Predictions of a model fitted to DFT for real and hypothetical materials (not simulated directly):

formula	space group	functional	result
Hf₃V₆In₄C₇	P3̄1c	ML-r²SCAN	single-crystal elastic constant C11 343 GPa
NiVLu2	P4/mmm	ML-r²SCAN	absorptive part ε2 of the complex permittivity for 633 nm light 17.2